# ML estimates

compound, method, remark, material density [g/cm³]
"silver-barium-silicon-sulfur glass (35 at.% Ag, 11 at.% Ba, 10 at.% Si and 44 at.% S)", ML-r2SCAN+rVV10, a learned potential made the glass, 5.26